Properties predicted by machine learning for known or invented materials.

We ran ML-DFT-r2SCAN on GeFeZn₂ [I4/mmm, #139] and found that its predicted energy gap is 0.0 eV.
We ran ML-DFT-r2SCAN on Li₂Zn(CO₃)₂ [C2/m, #12] and found that its predicted energy gap is 4.5 eV.